Estimates, from a fitted model

# ML-estimated electron effective mass [m₀]; ML-estimated energy gap [electronvolts]; ML-estimated highest optical phonon frequency [cm^-1]; ML-estimated volume per atom [Å³]; ML-estimated shear modulus [GPa]
Hg3GaNa3F12 is 0.447 4.66 524 13.55 16.8
BeNa4P2 is 0.356 1.86 709 23.8 13.4
BiHSe is 0.242 0.75 1394 21.5 12.9
Zn2AlInO5 is 0.284 3.59 711 11.44 61
CdKSb is 0.093 0.33 152 31.9 14.0
Pb0.95Ge0.05S is 0.101 0.55 88.0 26.0 27.5
Ca2BiPO6 is 1.58 3.78 998 13.91 36.5
CdNaBr3 is 0.382 4.10 201 28.5 8.8